Surrogate-model predictions

[surrogate r²SCAN] SiC (F-43m), Co migration by the interstitial mechanism, 3C, charge +2: migration barrier = 2.4 eV
[ML-r²SCAN] C (No. 227), migration of the Ag interstitial, diamond-cubic, neutral: migration barrier = 1.78 eV
[surrogate r²SCAN] ZrO₂ (No. 137), diffusion of Zr-site In via Zr vacancies, tetragonal, -5 charge state: migration barrier = 2.72 eV